A fitted model's guesses for possibly hypothetical materials (not calculations):

[ML-r²SCAN+rVV10 with HSE06 band edges] cubic LuPd(100)/rhombohedral LaCuO2(11-20) contact (remark: this method failed a lab check): Schottky barrier height for electrons = 0.8 eV
[ML-r²SCAN] Mg4HfN4 in P-1, no. 2: estimated VBM–CBM gap = 1.8 eV
[ML-r²SCAN+rVV10] a-Ti16.8Si11.3Y6.2O65.6 (remark: a learned potential made the glass): modulus of elasticity = 98 GPa
[ML-r²SCAN with HSE06 band edges] K4La3InO8 in R-3m, interstitial O (remark: further charges may be stable): (+1/0) thermodynamic transition level above the valence band edge = 0.7 eV
[ML-r²SCAN+D3] amorphous germanium-silicon-tellurium (28 at.% Ge, 5 at.% Si and 67 at.% Te) (remark: a learned potential made the glass): estimated gap without tail states = 0.9 eV
[ML-r²SCAN+rVV10] Mn2Ta3S6 in C2221, no. 20: unscreened plasma frequency = 1.4 eV
[ML-r²SCAN+rVV10] Ta2B(101) (CuAl2 type) with a Sr(001) overlayer (remark: this method failed a lab check): work of separation = 1.9 J/m^2
[ML-HSE06 with spin–orbit coupling] GaAs0.125Sb0.875/Cd0.9375Mg0.0625S0.3125Se0.6875 on AlAs(001) (remark: this method failed a lab check): conduction band offset (Cd0.9375Mg0.0625S0.3125Se0.6875 relative to GaAs0.125Sb0.875) = -0.7 eV